ML estimates for possibly hypothetical materials (not calculations).

SmCa(C2O4)(TeO4)·2H2O in P21/c | ML-r²SCAN+rVV10 | hole effective mass m_h*: 12 mₑ
CuAl2PSe2 in I-4m2 | ML-r2SCAN meta-GGA | hole effective mass m_h*: 0.9 mₑ
SrPdO4 in I41/amd | ML-r2SCAN meta-GGA | hole effective mass m_h*: 5 mₑ
Zr(HPO4)(H2PO4)·H2O in P21/c | ML-r2SCAN meta-GGA | hole effective mass m_h*: 9 mₑ
Cs3Sr2US6 in C2/m | ML-r²SCAN+rVV10 | hole effective mass m_h*: 24 mₑ
YAg2ScSe4 in P2/m | ML-r2SCAN meta-GGA | hole effective mass m_h*: 0.4 mₑ
Li2Zr3Ag4Ge3Se12 in P-1 | ML-r2SCAN meta-GGA | hole effective mass m_h*: 0.7 mₑ
KCaBr2Cl in Cmcm | ML-r²SCAN+rVV10 | hole effective mass m_h*: 2.3 mₑ
Cs2NaAs in P63/mmc | ML-r²SCAN+rVV10 | hole effective mass m_h*: 2.9 mₑ
CaGaF5 in P21212 | ML-r2SCAN meta-GGA | hole effective mass m_h*: 17 mₑ
Mn2ScGaO6 in R3 | ML-r²SCAN+U | hole effective mass m_h*: 1.5 mₑ
Zr5O12 in P21/c | ML-r²SCAN+U | hole effective mass m_h*: 5 mₑ
Ni5Ti5O13 in P-1 | ML-r²SCAN+U | hole effective mass m_h*: 10 mₑ
HgW2Se4 in P-3m1 | ML-r²SCAN+rVV10 | hole effective mass m_h*: 0.8 mₑ
PdTeS3 in P-1 | ML-r²SCAN+rVV10 | hole effective mass m_h*: 0.9 mₑ
ZnGa10O16 in R3m | ML-r2SCAN meta-GGA | hole effective mass m_h*: 5 mₑ
Ca3Pr22C8Br40 in P-1 | ML-r²SCAN+rVV10 | hole effective mass m_h*: 9 mₑ
BaLaSbO5 in I4/mmm | ML-r2SCAN meta-GGA | hole effective mass m_h*: 2.1 mₑ
Cs2RbIrBr6 in P-3m1 | ML-r²SCAN+rVV10 | hole effective mass m_h*: 5 mₑ
Rb2SrAs2O7 in C2/c | ML-r2SCAN meta-GGA | hole effective mass m_h*: 9 mₑ
Tl5NaO2Te in P4/mmm | ML-r²SCAN+rVV10 | hole effective mass m_h*: 0.4 mₑ
Al3Si4Ge5As3 in P3m1 | ML-r2SCAN meta-GGA | hole effective mass m_h*: 0.3 mₑ
RaZn(CS3)F2 in P63/m | ML-r2SCAN meta-GGA | hole effective mass m_h*: 3 mₑ
SiNOF5 in P1 | ML-r²SCAN+rVV10 | hole effective mass m_h*: 20 mₑ